Crystal; Symmetry; Functional; m_e* [m_e]
CH7NiN9; C2/c; ML-r²SCAN+rVV10; 9
CaNi2F6; Im-3; ML-r²SCAN+rVV10; 12
Sr2CoVO6; P1; ML-r²SCAN+U; 5
C11H10N2O2; Cc; ML-r²SCAN+rVV10; 6
Ag3Bi3SnS8; P213; ML-r2SCAN meta-GGA; 0.6
AgNiF3; P-1; ML-r²SCAN+U; 0.5
Na2PrOsPtF14; C2/m; ML-r2SCAN meta-GGA; 24
Sr21YIn3Ge7S34; Pmn21; ML-r²SCAN+rVV10; 0.8
Cs2NbF7; C2/c; ML-r2SCAN meta-GGA; 36
Ba2TlPSe3O11; P-1; ML-r2SCAN meta-GGA; 1.7
NiFeVO4; P41; ML-r²SCAN+U; 7
LiVF6; C2/m; ML-r2SCAN meta-GGA; 15